Surrogate-model predictions

formula; space group; case; functional; remark; result
wurtzite GaN; P63mc; extra, interstitial Ga atom next to an extra, interstitial Mn atom; ML-estimated HSE06; shallow levels aren't counted; transition level above valence band (+5/+4) 0.56 eV
La2O3; -; As(La) diffusing via V(La) in charge state -1, hexagonal; surrogate r2SCAN; -; migration barrier 2.17 eV
diamond-cubic Ge; Fd-3m; Fe_Ge-Sn_Ge pair; ML-predicted HSE06; -; binding energy (positive if they attract) (between neutral defects) 0.02 eV
periclase (MgO); -; P_Mg-V_O pair; estimated HSE06; -; binding energy with pair and constituents neutral 1.04 eV
wurtzite ZnO; -; 1NN complex of substitutional Mo on the Zn site with substitutional Al on the Zn site; surrogate HSE06; -; E_B (neutral) -0.28 eV
4H-SiC; -; first-neighbour pair formed by one B atom in place of a host Si atom and one K atom in an interstitial position; surrogate HSE06; -; binding energy associated with B_Si(-1) + K_i(+1) → B_Si–K_i(0) 0.94 eV
rutile SnO2; -; complex of a calcium atom occupying a tin site and tungsten replacing a tin atom; estimated HSE06; shallow levels aren't counted; transition level above valence band (+1/0) 0.5 eV
c-Si; -; tin on the silicon site next to interstitial iron; surrogate HSE06; -; complex binding energy, Sn_Si(0) + Fe_i(+1) → Sn_Si–Fe_i(+1) 0.04 eV
monoclinic HfO2; P21/c; complex of a Ti atom occupying a Hf site and an extra, interstitial Na atom; estimated HSE06; -; E_B (neutral) 2.52 eV
monoclinic ZrO2; P21/c; Si substituting for Zr next to Ge occupying one Zr site; estimated HSE06; shallow levels aren't counted; transition level above valence band (0/-2) 3.73 eV
Y3Al5O12; -; B(i) in charge state -1, garnet; ML-predicted r2SCAN; -; migration energy 1.26 eV
Si2N2O; Cmc21; hydrogen interstitial beside zirconium in place of one silicon atom; surrogate HSE06; shallow levels aren't counted; energy of the -1/-3 transition below the conduction band bottom 0.09 eV
wurtzite AlN; -; Si atom at an interstitial site in the -2 charge state; ML-r2SCAN; -; activation energy for migration 1.41 eV
alpha-Al2O3; R-3c; Ga on Al's site next to Sn on Al's site; estimated HSE06; -; binding energy (attraction positive) for Ga_Al(0) + Sn_Al(+1) → Ga_Al–Sn_Al(+1) 0.03 eV
tetragonal SnO; -; nearest-neighbour pair of a vacancy on the O sublattice and Fe substituting for Sn; ML-predicted HSE06; -; binding energy (positive if they attract) (Fe_Sn(0) + v_O(0) → Fe_Sn–v_O(0)) 0.16 eV
β-Si3N4; -; Li at a site normally held by Si directly beside a single S atom replacing N; ML-predicted HSE06; shallow levels aren't counted; ε(+1/0) above the valence band maximum 0.69 eV
2H-MoS2; P63/mmc; complex of niobium substituting for molybdenum and substitutional zinc on the molybdenum sublattice; surrogate HSE06; shallow levels aren't counted; -2/-3 ionization level above the VBM 1.17 eV
zinc-blende ZnSe; -; C at an interstitial site and the Ti-on-Zn substitution on neighbouring sites; surrogate HSE06; -; binding energy (positive if they attract) (Ti_Zn(+2) + C_i(0) → Ti_Zn–C_i(+2)) 0.53 eV
zinc-blende GaAs; -; Ge substituting for Ga as a nearest neighbour of Mo on the Ga sublattice; ML-predicted HSE06; -; binding energy (positive if they attract) (Ge_Ga(+1) + Mo_Ga(0) → Ge_Ga–Mo_Ga(+1)) 0.03 eV
zinc-blende InP; F-43m; extra Na atom between lattice sites with the S-on-P substitution as its nearest neighbour; estimated HSE06; -; binding energy of the neutral pair -0.36 eV
α-quartz GeO2; P3121; Hf on Ge's site next to interstitial Cr; ML-estimated HSE06; -; binding energy (positive if they attract) (Hf_Ge(0) + Cr_i(+2) → Hf_Ge–Cr_i(+2)) 0.34 eV
bixbyite In2O3; -; Br on O's site next to F on O's site; ML-HSE06; shallow levels aren't counted; transition level above valence band (+4/+2) 0.08 eV
cubic BN; -; complex of Sc replacing a B atom and a Ni atom at an interstitial site; ML-HSE06; shallow levels aren't counted; transition level above valence band (-1/-2) 5.38 eV
α-quartz SiO2; -; nearest-neighbor pair of a Fe atom at an interstitial site and a Ga_Si substitution; estimated HSE06; -; reaction energy gain for Ga_Si(-1) + Fe_i(+2) → Ga_Si–Fe_i(+1) 3.07 eV